Learned estimates of DFT results for known or invented materials (not calculations):

P-4m2 Si3Ge(112) [diamond structure (110)] on Fm-3m Mg2Sn(111) was studied in ML-r2SCAN+rVV10 with HSE06 band edges, where its valence offset (film less substrate) equals -0.33 eV.

Sc2S3(001)/Ca3As4(100) (Fdd2) was studied in ML-r2SCAN+rVV10 with HSE06 band edges, where its valence offset (film less substrate) equals -1.18 eV.

Within an ML model of a dielectric-dependent hybrid + spin-orbit coupling, the junction between β-In0.25Ga1.75O3 and β-Al1.5In0.5O3 (substrate: β-Al0.75Ga1.25O3(−201)) (remark: this method failed a lab check) is found to have a hole barrier from the first layer into the second of 0.19 eV.

Within ML-r2SCAN, from the Fermi surface, Y16Ti12C3N23 (space group Cm) is found to have a mean plasma frequency of 3.06 eV.

Within ML-r2SCAN, a-HfO2 with a CoSn metal gate (remark: a learned potential made the glass; this method failed a lab check) is found to have an effective work function of 4.35 eV.

Within ML-r2SCAN, YSn4 (space group Ccce, orthorhombic) (remark: without LO-TO splitting) is found to have a highest zone-center phonon of 162 cm⁻¹.

Within ML-HSE06 + spin-orbit coupling, ZnSe0.9375Te0.0625/In0.5Al0.3125Ga0.1875P on GaAs(001) (remark: this method failed a lab check) is found to have an electron barrier from the first layer into the second of 0.19 eV.

an ErSb contact to α-Ga2O3(0001) was studied in ML-r2SCAN, where its interface energy equals -3.31 J/m².